Rough figures, taken from calculations and perturbed at random.

The value we adopt for the approximate PBE0 binding energy E_b ((Na_Ca–Y_Ca)⁰ formed from Na_Ca⁻ + Y_Ca⁺, isolated defects minus complex) of the yttrium–sodium complex (Y_Ca–Na_Ca) in calcium fluoride (CaF2) (#225) is 1.08 eV.
The entry for vacancy-mediated gold diffusion on the niobium sublattice in niobium (Nb) records the approximate DFT (r2SCAN) solute-vacancy binding energy (positive = attractive) as about 0.27 eV.
If you need the relative energy of the most stable configuration found at 4.01 Å separation (q = +2, closest pair set to zero) for the phosphorus–arsenic complex (P_Ge–As_Ge) in germanium (Ge), approximate DFT (r2SCAN) gives -0.21 eV.
Using approximate hybrid DFT (HSE06), we find that the binding energy E_b (neutral defects, isolated defects minus complex) for Ga on Mg's site next to N on O's site in MgO (Fm-3m) is about 4.91 eV.
At the approximate HSE06 + SOC level, the valence band discontinuity ΔE_v (positive if higher in Al0.8125Ga0.1875Sb) for Al0.8125Ga0.1875Sb/InP0.8125Sb0.1875 on InAs(001) is 0.24 eV.
Q: What is the approximate hybrid DFT (HSE06) metastable (-/2-) thermodynamic transition level above the valence band edge for the oxygen–oxygen complex (O_i–O_i) in 4H-silicon carbide? A: about 1.13 eV.
The entry for Ga on Hf's site next to La on Hf's site in HfZrO4 (Pc, an ordered alloy) (remark: the host may rearrange around Ga_Hf–La_Hf(+1); a lower state of Ga_Hf–La_Hf(+1) may be missing; the host may rearrange around Ga_Hf–La_Hf(0)) records the approximate hybrid DFT (HSE06) (+/0) thermodynamic transition level above the valence band edge as about 0.3 eV.
The approximate DFT (r2SCAN) number for the highest solute-jump saddle-point energy E_sp of vacancy-mediated scandium diffusion on the aluminum sublattice in θ-alumina (triply negative) is 1.4 eV.
The approximate r2SCAN (VASP, relaxed) result for the ΔΦ_Bn of wide sample 4 of the a-Ti0.50(Si,Ge)0.50/Si0.5Ge0.5 contact stack with Se in place of Ge in the film (site 19, coordination shell of 7 Ti and 1 Si) is about 0.00 eV.
Our approximate r2SCAN+rVV10 estimate of the W_sep for the SrSn(010) [Cmcm]/Ru(10-10) [P63/mmc] interface is about 2.18 J m-2.
For vacancy-mediated scandium diffusion on the tin sublattice in rutile tin dioxide (net charge -5) (remark: r2SCAN's barrier changed by -0.33 eV from the smaller supercell to the larger, so it may not be converged in the cell's size; The guest and the vacancy have formal charges of one sign, so they may repel, and be kept together only by the definition), the highest solute-jump saddle-point energy E_sp at the approximate DFT (r2SCAN) level of theory is about 2.36 eV.
We report the approximate DFT (r2SCAN) E_m (3D) for B migration by the interstitial mechanism in Mo (Im-3m, bcc) as about 1.0 eV.
For monolayer SnO on Cu(110), the unrelaxed W_sep expected from approximate r2SCAN+rVV10 is about 1.5 J m-2.
Entry for the yttrium–magnesium complex (Y_Hf–Mg_Hf) in baddeleyite-type hafnium oxide: approximate hybrid DFT (HSE06) binding energy E_b (neutral defects, isolated defects minus complex) = 0.59 eV.
